| compound | symmetry | method | remark | highest Γ-point phonon frequency [cm⁻¹] |
|---|---|---|---|---|
| CrF5 | P212121 | ML-r2SCAN+U | without LO-TO splitting | 841 |
| (BrO2)BF4 | Cc | ML-r2SCAN+rVV10 | without LO-TO splitting | 1303 |
| AuPO3 | C2/m | ML-r2SCAN | without LO-TO splitting | 1171 |
| Ca4CoTaO8 | Cmmm | ML-r2SCAN+U | without LO-TO splitting | 872 |
| TiP2O7 | C2/c | ML-r2SCAN | without LO-TO splitting | 1253 |
| BaSrCa2Sb2Se | P-1 | ML-r2SCAN+rVV10 | without LO-TO splitting | 243 |
| Be3ZnB5As3S7 | Cmc21 | ML-r2SCAN | without LO-TO splitting | 800 |
| TlAcO3 | P21/m | ML-r2SCAN | without LO-TO splitting | 576 |
| Mg2VO3 | P-3m1 | ML-r2SCAN | without LO-TO splitting | 606 |
| GdMgPd | P-62m | ML-r2SCAN | without LO-TO splitting | 264 |
| Cu24Al7As | R-3m | ML-r2SCAN+rVV10 | without LO-TO splitting | 324 |
| NbCu2 | P6/mmm | ML-r2SCAN | without LO-TO splitting | 269 |